Estimates, from a fitted model

compound | ML-estimated band-gap energy [eV]
Al4Ge3S10 = 2.70
Rb2Zr0.7Hf0.3Cl6 = 4.60
Bi0.5Y1.5O3 = 3.29
Mn0.58Zn0.42GeN2 = 2.61
CsS6SeTl2 = 2.10
Tb3GaS6 (space group Cmc2_1, no. 36) = 2.78
K0.8Hg0.2F = 3.48
NaAsTeO5 = 4.08
NbSbS0.2O3.8 = 2.75
Cs6Dy21ISe34 = 1.81
Cu3Pd0.02N0.75O0.25 = 1.35
LiCo2O2 = 1.57
NaTbSe2 = 2.96
CuEr(PS3)2 = 2.36
GaS2NBr4 = 2.89
In0.18Ga0.82P = 2.25
FeSeI = 1.46
CuIn0.88Al0.12Se2 = 1.13
Zn2.96Ag0.04S2 = 2.10
Cs3Bi1.45Sb0.55Br9 = 2.45
RbHo0.96Er0.04S2 = 3.85
K2Ag2SiS4 = 3.10
Pb0.56Sn0.44Se = 0.13
Nb3Ce2H3O10 = 1.53
Ge0.59Pb0.41Se = 0.81
K3Gd3PdS8 = 1.77
Mn0.052Sn0.405Ge0.543Se0.1S0.9 = 1.24
RbEuSiS4 = 1.77
KZrSbSe4 = 1.30
HBiSeO = 1.30
GeS0.05Te1.95 = 0.42
CsCd4P3 = 1.17